formula; symmetry; case; functional; remark; trap level Et − Ev (+/0) [eV]
B6N; R-3m; substitutional C on the N site; ML-r²SCAN with HSE06 band edges; further charges may be stable; 0.47